Output of a DFT surrogate for materials that may not exist:

With ML-DFT (r2SCAN), we obtain for CeNCl (space group P4/nmm) (at 300 kelvin) an anharmonic phonon linewidth as a percentage of phonon frequency (weighted by heat capacity) of 1.73.